# Estimates from a network trained on simulations (not first-principles results)

Task: estimate the ML-r2SCAN+rVV10 result for the (001) face of Zr2LiSb3 in P-4m2, No. 115.
Answer: surface energy 0.74 J/m²